According to ML-r2SCAN, Gd2NbO2Se2Zn (P3m1) has a volume of 18.7 Å3/atom. At the ML-r2SCAN level, Ta3N4 (I4/mmm) shows a volume of 10.9 Å3/atom. At the ML-r2SCAN level, AlAu12V3 (P-6m2) shows a volume of 16.8 Å3/atom. At the ML-r2SCAN level, GeRuSe5Sr (Pmmn) shows a volume of 25.1 Å3/atom. At the ML-r2SCAN level, Au3IK2S2 (R-3m) shows a volume of 30.8 Å3/atom. According to ML-r2SCAN+U, CrCuF6Na (I4/mmm) has a volume of 12.1 Å3/atom. According to ML-r2SCANh, AlCoO3 (R32) has a volume of 8.31 Å3/atom. According to ML-r2SCAN, N4Sc3 (I4/m) has a volume of 11.7 Å3/atom.